ML estimates (not calculations):

With ML-r2SCAN+rVV10, we obtain for AgReTe4 (C2/c, monoclinic) a dE_g/dP of -126 meV/GPa.

Calculations on Sr3TiMoO7 (I4mm) with ML-r2SCAN+U yield a dE_g/dP of -13 meV/GPa.

Calculations on Ca2N2Ni (I4/mmm, tetragonal) with ML-r2SCAN meta-GGA yield a dE_g/dP of -14 meV/GPa.

With ML-r2SCAN+U, we obtain for Ba2Sr3V10O30 (P-1) a dE_g/dP of 5 meV/GPa.

Calculations on Ag2Ba3O5S2Sc2 (I4/mmm, tetragonal) with ML-r2SCAN meta-GGA yield a dE_g/dP of 45 meV/GPa.

Calculations on Zn8Se13Br3 (Pm) with ML-r2SCAN+U yield a dE_g/dP of -14 meV/GPa.

With ML-r2SCAN+rVV10, we obtain for F5O2Sc (Cmmm, orthorhombic) a dE_g/dP of 19 meV/GPa.

With ML-r2SCAN+rVV10, we obtain for Ta2PbW2Se6O24 (P-1) a dE_g/dP of -31 meV/GPa.

Calculations on BaMnWO6 (P312) with ML-r2SCAN+U yield a dE_g/dP of 20 meV/GPa.

With ML-r2SCAN+rVV10, we obtain for CeN3O9 (P2_1/c, monoclinic) a dE_g/dP of -36 meV/GPa.

Calculations on C5H7Nb3OY2 (P-1) with ML-r2SCAN+rVV10 yield a dE_g/dP of -12 meV/GPa.

With ML-r2SCAN meta-GGA, we obtain for FeBe3H4 (P-43m) a dE_g/dP of 5 meV/GPa.

Calculations on HgC4N2H4Br2 (C2/m, monoclinic) with ML-r2SCAN+rVV10 yield a dE_g/dP of -132 meV/GPa.

Calculations on As2Be6O24P4V3 (C2/m, monoclinic) with ML-r2SCAN+U yield a dE_g/dP of -1 meV/GPa.

With ML-r2SCAN meta-GGA, we obtain for Al12BaO19 (P6_3mc, hexagonal) a dE_g/dP of 33 meV/GPa.

With ML-r2SCAN+rVV10, we obtain for La2Se4Sr (P2/m, monoclinic) a dE_g/dP of -61 meV/GPa.

With ML-r2SCAN meta-GGA, we obtain for Ag3Al3Ga4S21Y6 (P4mm, tetragonal) a dE_g/dP of -25 meV/GPa.

Calculations on Hf4N2O5 (I4cm, tetragonal) with ML-r2SCAN meta-GGA yield a dE_g/dP of -1 meV/GPa.

With ML-r2SCAN+U, we obtain for Ni8O45Pr14Pt7Ti (P2_1/c, monoclinic) (remark: 4f levels left out) a dE_g/dP of 9 meV/GPa.

Calculations on BiRuSbO6 (P-31c) with ML-r2SCAN+U yield a dE_g/dP of -7 meV/GPa.

With ML-r2SCAN meta-GGA, we obtain for Ca2Ta2O7 (C2/m) a dE_g/dP of 16 meV/GPa.

Calculations on Sr4Mn3F7(BF3) (Amm2) with ML-r2SCAN+U yield a dE_g/dP of 12 meV/GPa.

Calculations on FeLa2O6Sb (I4/m, tetragonal) with ML-r2SCAN+U yield a dE_g/dP of -21 meV/GPa.

With ML-r2SCAN+rVV10, we obtain for C8H9ZnNO6 (P-1) a dE_g/dP of -69 meV/GPa.